Predictions of a model fitted to DFT.

When Li2MoO4 (space group I-4) is calculated with ML-HSE06, the predicted band-gap energy is 5.9 eV.